Surrogate-model predictions

With surrogate r²SCAN+rVV10, we obtain for a film of Ge(110) on Ba2CaWO6(112) a work of separation (WoS) of 1.25 J/m².
Calculations on a film of SrO(100) on YAlO3(001) with surrogate r²SCAN+rVV10 yield a work of separation (WoS) of 0.91 J/m².